Estimated by a model fitted to DFT

Q: What does surrogate r2SCAN+rVV10 give for Sc5Si3(10-10) (P6_3/mcm) with a Pt(100) (Fm-3m) overlayer?
A: The work of separation is 5.39 J/m².

Task: estimate the surrogate r2SCAN+rVV10 result for CoAl(111) (Pm-3m) with an Ag(100) (Fm-3m) overlayer.
Answer: work of separation 2.65 J/m²